Estimated by a model fitted to DFT

| Compound | Method | Remark | Work of separation [J/m2] |
|---|---|---|---|
| film of cubic Na2Te(110) on cubic TiCoSb(110) | surrogate r2SCAN+rVV10 | - | 1.03 |
| film of cubic Ir3Ge7(100) on cubic DyNiSb(100) | surrogate r2SCAN+rVV10 | this method failed a lab check: work of separation | 2.27 |
| P63/mcm Ti5Si3(10-11) on Fm-3m Co(100) | surrogate r2SCAN+rVV10 | - | 4.39 |
| film of tetragonal MgGeAs2(100) on hexagonal InN(11-20) | surrogate r2SCAN+rVV10 | - | 1.65 |
| film of orthorhombic Pt3Ge2(001) on monoclinic Ag2ZnSiS4(010) | surrogate r2SCAN+rVV10 | this method failed a lab check: work of separation | 0.71 |
| F-43m NiMnSb(100) on P63/mmc Ti(0001) | surrogate r2SCAN+rVV10 | - | 4.11 |
| film of tetragonal XeF2(101) on cubic AlSb(110) | surrogate r2SCAN+rVV10 | - | 2.41 |
| film of tetragonal NbIr(101) on rhombohedral KNdTe2(10-14) | surrogate r2SCAN+rVV10 | this method failed a lab check: work of separation | 1.49 |
| P63/mmc Li3As(10-10) on F-43m InAs(111)A | surrogate r2SCAN+rVV10 | - | 1.04 |
| film of trigonal TiSe2(0001) on cubic NdCd(111) | surrogate r2SCAN+rVV10 | - | 1.85 |
| film of orthorhombic TiGe2(111) on orthorhombic Nb3B4(101) | surrogate r2SCAN+rVV10 | - | 3.14 |
| film of hexagonal MoSe2(0001) on orthorhombic GdScO3(001) | surrogate r2SCAN+rVV10 | - | 0.42 |
| film of cubic Nb3Pt(100) on trigonal Ti3O(10-11) | surrogate r2SCAN+rVV10 | - | 4.43 |
| Im-3m K(110) on Pm-3m PrCd(110) | surrogate r2SCAN+rVV10 | - | 0.67 |
| P63/mmc Os(0001) on P3121 GeO2(10-10) | surrogate r2SCAN+rVV10 | this method failed a lab check: work of separation | 3.48 |
| P63/mmc Tc(10-11) on R-3m Ba3P2O8(0001) | surrogate r2SCAN+rVV10 | this method failed a lab check: work of separation | 0.85 |
| I4/m Ti5Se4(110) on Pm-3m CoGa(111) | surrogate r2SCAN+rVV10 | - | 2.15 |
| W(110) deposited on AlN(10−10) | surrogate r2SCAN+rVV10 | this method failed its lab check | 3.32 |
| film of cubic TbHg(100) on cubic AgBr(100) | surrogate r2SCAN+rVV10 | this method failed a lab check: work of separation | 2.17 |
| film of hexagonal AlTi4N3(0001) on cubic LaNi2(110) | surrogate r2SCAN+rVV10 | - | 3.85 |
| film of orthorhombic SrRuO3(010) on orthorhombic YGe(111) | surrogate r2SCAN+rVV10 | - | 3.68 |
| film of TaN(10-10) (P-6m2) on tetragonal PbBrF(001) | surrogate r2SCAN+rVV10 | this method failed a lab check: work of separation | 0.34 |
| Fe(110) deposited on Ga-terminated Ti2GaC(0001) | surrogate r2SCAN+rVV10 | this method has passed no lab check, and failed one on pairs that react | 3.97 |
| film of tetragonal CaWO4(001) on orthorhombic CaTiO3(010) | surrogate r2SCAN+rVV10 | - | 1.5 |